Estimates for ideal, clean interfaces

crystal & theory & remark & work of separation [J/m²] \\
\hline
I4/mmm Pt2Si(100) on R-3m KYS2(10-14) & ML-r²SCAN+rVV10 & this method failed a lab check: work of separation & 0.96 \\
Cc Cu2SiSe3(010) on P-4m2 Si3Ge(112) [diamond structure (110)] & ML-r²SCAN+rVV10 & - & 2.01 \\
Fd$\bar{3}$m LaNi$_2$(100) on a Pnma NdBO$_3$(101) substrate & ML-r²SCAN+rVV10 & this method failed a lab check: work of separation & 1.49 \\
I$\bar{4}$ Cu$_2$ZnSnSe$_4$(100) on a Pm$\bar{3}$m PbTiO$_3$(110) substrate & ML-r²SCAN+rVV10 & - & 0.61 \\
I4/mmm ZrAl$_3$(101) on an I4/mmm Bi$_2$O$_2$Se(103) substrate & ML-r²SCAN+rVV10 & this method failed a lab check: work of separation & 1.84 \\
C2/m Y2Si2O7(110) on R-3m NaLuS2(0001) & ML-r²SCAN+rVV10 & - & 0.69 \\
Fm$\bar{3}$m TiN(100) on a Cmcm BaCu$_4$S$_3$(010) substrate & ML-r²SCAN+rVV10 & this method failed a lab check: work of separation & 0.59 \\
P6$_3$/mmc Re(10$\bar{1}$0) on a C2/m Al$_2$O$_3$(100) substrate & ML-r²SCAN+rVV10 & this method failed a lab check: work of separation & 1.18 \\